Estimates, from a fitted model

# ML-estimated formation enthalpy [eV atom⁻¹]; ML-estimated maximum zone-centre phonon frequency [cm⁻¹]; ML-estimated total thermal conductivity [W m⁻¹ K⁻¹]; ML-estimated bulk modulus [GPa]
Mg$_2$Ca$_2$P$_2$O is -1.73 460 2.93 72
GePb$_2$O$_6$ is -1.23 730 9.9 171
SbH$_2$N is 0.08 2400 6.1 16.1
Co$_2$SeIn is -0.20 280 3.60 90
Zn2H3IrSe3S2 is -0.47 1600 1.67 38.5
BiS$_{0.3}$Se$_{0.7}$I is -0.37 250 0.58 23.3
NaPrO$_2$ is -2.94 450 3.08 85
GdAu$_3$ is -0.62 150 30.7 107
YSn is -0.87 170 22.4 69
Ti4In (P63/mmc) is -0.16 270 5.4 107
cerium monocarbide is -0.47 650 10.6 88
Sn$_2$GeSe$_4$S is -0.42 320 0.86 26.0
InH$_2$BrO$_2$ is -1.32 2600 2.08 38.2
beryllium arsenide is -0.28 600 16.2 83
CoGa$_4$ is -0.23 310 17.5 95
Re$_2$MgCs$_2$O$_9$ is -2.09 990 1.28 26.6
Ca$_2$N$_3$ is -0.64 1500 5.4 76
Li$_2$Se$_3$Zr is -1.51 310 1.42 39.2
CoSr (Pm$\bar{3}$m, cubic) is 0.10 270 7.6 25.2
CsPbI$_{0.67}$Br$_{2.33}$ is -1.34 130 0.234 13.9
La$_6$SO$_{12}$ is -3.47 860 2.56 120
Ru$_3$Lu$_7$ is -0.42 200 11.6 84
Hf$_2$Sm$_2$S$_7$ is -2.08 380 1.01 86
MoNa$_3$N$_3$ is -0.47 930 4.07 49.5
Co$_{1.94}$Pr$_{0.06}$FeB is -0.26 580 18.6 222
GaLi$_3$H$_6$ is -0.22 1700 2.96 23.9
YOBr is -3.31 530 3.88 42.9
Cd6TeSe5 is -0.68 190 2.80 51
ScBr3 is -1.99 280 1.70 15.5
CeSb$_3$ is -0.75 160 9.6 59
Ti$_3$NaHCl$_{14}$ is -1.61 880 0.88 10.0
AgCOSb is -0.21 1600 1.71 20.8